Rough figures, taken from calculations and perturbed at random.

[approximate r2SCAN (VASP, relaxed)] The shift of the electron barrier for B-doped a-Zr0.50Si0.50/Si contact sample 2 (dopant on Si site 2, layer 2, coordination: 1 Zr + 4 Si) is about 0.4 eV.
For reference, the approximate r2SCAN+rVV10 work of separation for Fm-3m ZrO2(110) on Aea2 Si2CN4(100) is about 1.98 J/m².
At the approximate HSE06 level, the binding energy (positive if they attract) (Fermi level at mid-gap) for the (As_C + B_C) complex in C (Fd-3m) is about 1.43 eV.
For a system consisting of the (Nb_W + Vac_W) complex in 2H-WS2 (P6_3/mmc), the approximate HSE06 binding energy (positive if they attract) (Nb_W(-1) + v_W(-1) → Nb_W–v_W(-2)) is -0.31 eV.
The approximate LDA (Quantum ESPRESSO, on a learned potential's structure) data give the segregation energy per defect for the Ru (10-13) grain boundary with S at interstitial site 1 as about -0.8 eV.
Entry for the In0.5Al0.5P/In0.5Ga0.5P(001) heterojunction with an interfacial N_P defect (sheet concentration of 1.55×10¹⁴ atoms/cm²): approximate r²SCAN segregation energy (from the interior of In0.5Ga0.5P) = -0.6 eV.
Question: For interstitial indium (In_i) diffusion in ZrO2 (P2_1/c, monoclinic, charge state +1), what is the upper bound on the migration barrier (in all three dimensions) in approximate r²SCAN? Answer: 2.48 eV.
Turning to Al in place of Si at the interface of GaP on Si(001) (1.69×10¹⁴ per cm²), the approximate r²SCAN segregation energy (from the interior of Si) amounts to -1.0 eV.
